Surrogate-model predictions

ML-r2SCAN+rVV10 gives P-3m1 SnS2(0001) on P2/c ZnWO4(110) an interface separation energy of 0.22 J/m2.

ML-r2SCAN+rVV10 gives the orthorhombic PtSi (011)/tetragonal FePt (101) interface an interface separation energy of 2.92 J/m2.

ML-r2SCAN+rVV10 predicts that P63/mmc Be(0001) on Pnma PdGe(101) has an interface separation energy of 2.51 J/m2.

ML-r2SCAN+rVV10 predicts that the tetragonal ZrS (001)/tetragonal Ca4As2O (001) interface (remark: this method failed a lab check: work of separation) has an interface separation energy of 0.43 J/m2.

ML-r2SCAN+rVV10 predicts that I4/mcm Nb5Ge3(110) on Fm-3m Co2FeAl(111) has an interface separation energy of 4.51 J/m2.

ML-r2SCAN+rVV10 gives Pnma HfSi(110) on P-6m2 MoP(10-10) an interface separation energy of 2.55 J/m2.

ML-r2SCAN+rVV10 predicts that the bcc V (110)/monoclinic Bi2O3 (010) interface (remark: this method failed a lab check: work of separation) has an interface separation energy of 1.99 J/m2.

ML-r2SCAN+rVV10 gives Pm-3n W(111) on P42/nmc ZrO2(101) (remark: this method failed a lab check: work of separation) an interface separation energy of 2.81 J/m2.

ML-r2SCAN+rVV10 predicts that the cubic BaMoO3 (100)/CsCl-type TmTl (110) interface has an interface separation energy of 2.76 J/m2.

ML-r2SCAN+rVV10 gives the orthorhombic HfSi2 (010)/tetragonal Hf3Te2 (001) interface an interface separation energy of 1.56 J/m2.

ML-r2SCAN+rVV10 predicts that the orthorhombic Ta5B6 (010)/cubic ZrN (100) interface has an interface separation energy of 4.4 J/m2.

ML-r2SCAN+rVV10 gives I4/mmm SrGa4(103) on P-6m2 MoC(10-10) an interface separation energy of 2.32 J/m2.

ML-r2SCAN+rVV10 predicts that the bcc Li (110)/InSe (0001) [P6_3/mmc] interface (remark: this method failed a lab check: work of separation) has an interface separation energy of 1.13 J/m2.

ML-r2SCAN+rVV10 predicts that the tetragonal Mn2Au (001)/tetragonal PrOI (001) interface (remark: this method failed a lab check: work of separation) has an interface separation energy of 0.35 J/m2.

ML-r2SCAN+rVV10 gives the pyrochlore Bi2Ir2O7 (110)/rhombohedral CaCN2 (01-12) interface (remark: this method failed a lab check: work of separation) an interface separation energy of 1.25 J/m2.

ML-r2SCAN+rVV10 predicts that the cubic RbI (110)/orthorhombic BaI2 (101) interface has an interface separation energy of 0.32 J/m2.

ML-r2SCAN+rVV10 predicts that the cubic ThN (100)/rhombohedral Y2C (0001) interface has an interface separation energy of 1.33 J/m2.

ML-r2SCAN+rVV10 gives the L12 NbRh3 (110)/C40 NbGe2 (10-10) interface an interface separation energy of 4.38 J/m2.

ML-r2SCAN+rVV10 gives the tetragonal Hf3Ge2 (111)/hcp Lu (10-11) interface an interface separation energy of 3.21 J/m2.

ML-r2SCAN+rVV10 gives the hexagonal Ru (10-10)/bcc Ta (100) interface an interface separation energy of 5.43 J/m2.

ML-r2SCAN+rVV10 predicts that the hexagonal Nb3Se4 (10-10)/tetragonal Nb5Ge3 (110) interface has an interface separation energy of 2.1 J/m2.

ML-r2SCAN+rVV10 gives the C15 HfMo2 (110)/rhombohedral RbTbSe2 (10-14) interface (remark: this method failed a lab check: work of separation) an interface separation energy of 1.59 J/m2.

ML-r2SCAN+rVV10 gives P63/mmc Nb4AlC3(0001) on P63mc GaN(0001)A (remark: this method failed a lab check: work of separation) an interface separation energy of 4.31 J/m2.

ML-r2SCAN+rVV10 gives the cubic SrPd2 (111)/trigonal Li2ZrF6 (10-11) interface (remark: this method failed a lab check: work of separation) an interface separation energy of 0.5 J/m2.

ML-r2SCAN+rVV10 gives a Ni (111) coating on K2NiF4-type Sr2TiO4 (001) (remark: this method failed a lab check: a work of adhesion's change between two substrates) a work of interfacial separation per unit area of 1.17 J/m2.

ML-r2SCAN+rVV10 predicts that the orthorhombic Ag2BaSnS4 (010)/rhombohedral NaErS2 (0001) interface has an interface separation energy of 0.32 J/m2.

ML-r2SCAN+rVV10 gives the cubic LaZn (110)/fcc Pt (111) interface an interface separation energy of 4.19 J/m2.

ML-r2SCAN+rVV10 gives the fcc Ag (111)/1:2 ordered perovskite Ba3MgNb2O9 (0001) interface (remark: this method failed a lab check: work of separation) an interface separation energy of 0.9 J/m2.

ML-r2SCAN+rVV10 gives the tetragonal BaNb4O6 (100)/cubic NiAl (110) interface an interface separation energy of 2.48 J/m2.

ML-r2SCAN+rVV10 gives the bcc W (111)/orthorhombic PbCl2 (001) interface (remark: this method failed a lab check: work of separation) an interface separation energy of 1.49 J/m2.

ML-r2SCAN+rVV10 gives the α-MoB (001)/tetragonal MgF2 (110) interface (remark: this method failed a lab check: work of separation) an interface separation energy of 0.8 J/m2.

ML-r2SCAN+rVV10 gives the hexagonal Ru (10-11)/orthorhombic NbB (010) interface an interface separation energy of 5.45 J/m2.